Values estimated by a neural network for real and hypothetical materials.

Calculations on Sn3As3P in I213 (at 300 K) with ML-r²SCAN+rVV10 yield a lattice thermal conductivity of a polycrystal with 100 nm grains of 3.04 W/m-K.
With ML-r²SCAN+rVV10 shifted to the HSE06 gap, we obtain for BaHgNBr in I4̄m2 a long-wavelength refractive-index anisotropy of 0.162.